Estimates, from a fitted model

# ML-estimated band gap [electron-volts]; ML-estimated bulk modulus [GPa]; ML-estimated linear thermal expansion coefficient [10⁻⁶/K]; ML-estimated characteristic Debye temperature [K]
Rb3Ta3B2Te3O18 | 3.8 59 11 310
La3Te(BrO2)3 | 3.7 75 15 280
KInBr4O12 | 4.8 21.4 38 220
EuSe0.95O0.05 | 2.1 53 14 230
Dy(FeS2)3 | 0.49 61 14 310
TlScP1.25Sb0.75S7 | 2.1 24.0 15 210
Zn0.87Sr0.13O | 3.3 120 6.2 380
Ti0.94Si0.06ClO | 1.8 30.1 17 300